Estimates, from a fitted model

For each compound: ML-estimated thermal conductivity [W/(m K)]; ML-estimated bulk modulus [GPa]
Co2O3: 17 236
Cs2Fe3O4: 2.6 46.0
CaCd0.4Mg1.6Sb2: 2.2 40.8
ZnGeAsP: 10 75
Ge0.78Sn0.22 [Fd-3m]: 9 68
Rb3Ho2I6Cl3: 0.48 14.3
SrZrSe3O10: 1.5 40.5
La2Bi4S3F12: 0.8 59
F29O20Sr12Ta9: 1.7 83
NaTlI2: 0.37 14.3
LiGd(WO4)2: 3.0 112
Sn3Sb4Pt3: 6.1 113
Mg4SiGe: 4.1 54
CsCr2Cd3Se8: 0.67 25.6
Ca3NbSe0.2S3.8: 2.8 69
SbO: 3.5 37.7
NdZnSeO: 2.5 79
Nb0.3Ru0.7S1.97 [Pa-3]: 9 125
YSiAu0.4Zn0.6: 12 91
HgC4N6: 3.3 12.7
NaMg4As3: 3.3 41.1
Lu2Zr2O7: 1.8 171
ZnLuSbSe: 1.8 59
Cu3TeSe2.28S1.72: 2.4 58